Estimated by a model fitted to DFT

B3 beryllium telluride (110) covered by tetragonal barium ditelluride (112) / surrogate r2SCAN+rVV10 / work of separation 0.46 J/m²
tetragonal titanium aluminide (001) covered by α-Ta (111) / surrogate r2SCAN+rVV10 / work of separation 4.22 J/m²
orthorhombic antiperovskite Ba<sub>3</sub>GeO (010) covered by tetragonal Nb<sub>3</sub>Si (100) / surrogate r2SCAN+rVV10 (remark: this method failed a lab check: work of separation) / work of separation 1.54 J/m²
layered hexagonal MgMoN<sub>2</sub> (0001) covered by hexagonal niobium nitride (10-10) / surrogate r2SCAN+rVV10 (remark: this method failed a lab check: work of separation) / work of separation 2.28 J/m²
tetragonal barium molybdate (001) covered by tetragonal silver tetrafluoroaurate (100) / surrogate r2SCAN+rVV10 / work of separation 0.57 J/m²
orthorhombic BaAu<sub>2</sub>P<sub>4</sub> (011) covered by hexagonal hafnium (10-11) / surrogate r2SCAN+rVV10 (remark: this method failed a lab check: work of separation) / work of separation 3.01 J/m²
P63/mcm Zr5Al3C(10-10) on P6/mmm YSi2(10-10) / surrogate r2SCAN+rVV10 / work of separation 2.9 J/m²
R-3m RbErO2(0001) on P63/mmc LiNbO2(0001) / surrogate r2SCAN+rVV10 / work of separation 0.69 J/m²
cubic strontium fluoride (110) covered by tetragonal dysprosium oxytelluride (103) / surrogate r2SCAN+rVV10 / work of separation 0.77 J/m²
cubic ZrRh<sub>3</sub> (100) covered by tetragonal molybdenum dioxide (001) / surrogate r2SCAN+rVV10 / work of separation 2.8 J/m²
cubic barium sulfide (100) covered by hexagonal neodymium (0001) / surrogate r2SCAN+rVV10 (remark: this method failed a lab check: work of separation) / work of separation 0.81 J/m²
cubic calcium fluoride (111) covered by B1 cadmium oxide (100) / surrogate r2SCAN+rVV10 / work of separation 0.6 J/m²
cubic aluminum arsenide (111)A covered by cubic cadmium sulfide (111)A / surrogate r2SCAN+rVV10 / work of separation 1.39 J/m²
Fm-3m ZrC(100) on P63/mmc Re(10-10) / surrogate r2SCAN+rVV10 / work of separation 3.6 J/m²
CaF2-type nickel disilicide (111) covered by B2 NdHg (110) / surrogate r2SCAN+rVV10 / work of separation 2.4 J/m²
tetragonal copper gallium telluride (103) covered by bct indium (101) / surrogate r2SCAN+rVV10 (remark: this method failed a lab check: work of separation) / work of separation 0.83 J/m²